Surrogate-model predictions

We ran surrogate HSE06 on the Te-H pair (Te$_\text{O}$–H$_\text{i}$) in beta-Ga$_{2}$O$_{3}$ (remark: shallow levels aren't counted) and found that its charge-state transition level (3+/+) referenced to the VBM is 1.31 eV.
We ran surrogate HSE06 on the Ge-Re pair (Ge$_\text{Si}$–Re$_\text{Si}$) in β-Si$_{3}$N$_{4}$ (remark: shallow levels aren't counted) and found that its charge-state transition level (2-/3-) referenced to the VBM is 5.08 eV.